| Crystal | Symmetry | Functional | Remark | Result |
|---|---|---|---|---|
| BaMg$_{2}$Bi$_{2}$(0001)/Ca$_{2}$Ge(001) | - | ML-r2SCAN+rVV10 | this method failed a lab check | work of separation 1.10 J/m² |
| H20 N6 O6 Si18 | P$\bar{1}$ | ML-DFT-HSE06 | - | predicted band gap 3.60 eV |
| amorphous SiO$_{2}$/HfO$_{2}$ gate stack with 50% Pt–50% Po oxide dipole layer | - | ML-DFT-r2SCAN | a learned potential made the glass; this method failed a lab check; the HfO2 is largely crystalline | threshold shift -0.737 V |
| non-crystalline Si$_{0.83}$B$_{0.17}$O$_{0.15}$N$_{1.18}$ | - | ML-DFT-r2SCAN | a learned potential made the glass | static dielectric constant 7.8 |